Hf₃BaB₄ [Pm3̄m, No. 221] / ML-DFT-r2SCAN / shear modulus G: 76 GPa
amorphous Sb15Si9Te57S19 / ML-r²SCAN+D3 (remark: a learned potential made the glass) / E_form: -0.10 eV per atom